Q: What does ML-r²SCAN give for Mo₄NbV₅ (P4/mmm, no. 123)?
A: The bandwidth of hyperbolic dispersion is 0.000 eV.

Q: What does ML-r²SCAN give for Hf₂NbNi₂Rh₂Zr (P2₁, no. 4)?
A: The bandwidth of hyperbolic dispersion is 0.000 eV.

Task: estimate the ML-r²SCAN result for BiInNb₃ (P4/nmm, no. 129).
Answer: bandwidth of hyperbolic dispersion 0.000 eV

Q: What does ML-r²SCAN give for CaRu₂YZn₄ (Amm2, no. 38)?
A: The bandwidth of hyperbolic dispersion is 0.000 eV.

Q: What does ML-r²SCAN give for Ag₂Mg₃Y₂ (C2/m, no. 12)?
A: The bandwidth of hyperbolic dispersion is 0.000 eV.

Task: estimate the ML-r²SCAN result for Au₄Ba₂CuSi₃ (P4̄m2, no. 115).
Answer: bandwidth of hyperbolic dispersion 0.000 eV

Q: What does ML-r²SCAN give for Hg₈In₇Mg (P4/mmm, no. 123)?
A: The bandwidth of hyperbolic dispersion is 0.000 eV.

Task: estimate the ML-r²SCAN result for Pt₅ZnZr (P4/mmm, no. 123).
Answer: bandwidth of hyperbolic dispersion 0.000 eV